Learned estimates of DFT results (not first-principles results).

Calculations on F on O's site in BaTeO3 (P21/m) with ML-r2SCAN with HSE06 band edges (remark: further charges may be stable) yield a (−/0) acceptor level above the valence band of 2.75 eV. With ML-r2SCAN with HSE06's shift, we obtain for amorphous Ge18Ag7Te75 (remark: a learned potential made the glass; this method failed a lab check) a predicted optical band gap (Tauc) of 0.42 eV. Calculations on Ca₂Cu₃PdRu₅Pt (P6₃/mmc) with ML-r2SCAN yield a predicted band gap Eg of 0.00 eV. Calculations on La₂TeO₆ (P2₁2₁2₁) with ML-r2SCAN yield an ion-clamped dielectric constant of 3.87. Calculations on Cd₂Ga₃Cu₅Si₆As₄ (P6̄2m) with ML-r2SCAN yield a predicted band gap Eg of 0.00 eV. Calculations on Bi₂GeO₅(110) covered by SnSe₂(0001) with ML-r2SCAN+rVV10 (remark: this method failed a lab check) yield a work of separation of 0.25 J/m2. With ML-r2SCAN, we obtain for a (103) slab of IrAuGa (P4mm) a surface energy per unit area of 1.32 J/m2. Calculations on the point defect V_P in CdGa₂SnP₄ (I4̄) with ML-r2SCAN with HSE06 band edges (remark: further charges may be stable) yield a (0/+) donor level above the valence band of 0.78 eV. With ML-r2SCAN+rVV10, we obtain for Sc₅Ga₂Sb₂ (Cmce) a Drude plasma frequency of 1.34 eV. With ML-r2SCAN+rVV10, we obtain for ordered Al₀.₅Ga₀.₅PSe₂O₂ (Pmn2₁) (at 300 kelvin) an isotopically pure lattice thermal conductivity of 2.38 W m⁻¹ K⁻¹. Calculations on the interface of InAs with InAlSb (In fraction 0.3125) grown on GaAs₀.₅₆₂₅Sb₀.₄₃₇₅(110) with ML-HSE06 + spin-orbit coupling (remark: this method failed a lab check) yield a valence-band offset (first layer minus the second layer) of -0.58 eV. Calculations on V(110)/Nb₂O₅(100) with ML-r2SCAN+rVV10 with HSE06 band edges yield an Ec − EF at the interface of 0.36 eV.